Crystal & Space group & Functional & Remark & Result \\
\hline
largely disordered Sr$_{3}$Nb deposited on a-SiO$_{2}$ & - & ML-r2SCAN & a learned potential made the glass & unrelaxed work of separation 3.37 J/m² \\
bilayer of NiSeO$_{3}$(H$_{2}$O) & - & ML-r2SCAN+rVV10 & this method failed a lab check & work of separation 0.348 J/m² \\
indium tin zinc oxide glass (In$_{0.65}$Sn$_{0.19}$Zn$_{0.16}$O$_{1.515}$) & - & ML-r2SCAN+rVV10 & a learned potential made the glass & formation energy -1.74 eV/atom \\
Dy$_{3}$O$_{4}$ & No. 139 & ML-r2SCAN, quasi-harmonic to first order & - & mean linear thermal expansion at 300 K by r2SCAN 7.2 10⁻⁶/K \\
Ba$_{3}$SnTeS$_{3}$ & No. 160 & ML-HSE06 & - & estimated band gap 1.73 eV \\
NbHfYO$_{x}$ glass (Nb:Hf:Y = 60:30:10) & - & ML-r2SCAN+rVV10 & a learned potential made the glass & Young's modulus 92 GPa \\
ScTi$_{2}$O$_{2}$ & No. 71 & ML-r2SCAN & - & shear modulus 99 GPa \\
KCdInSe$_{3}$ & No. 8 & ML-r2SCAN+rVV10 & - & shear modulus 11.3 GPa \\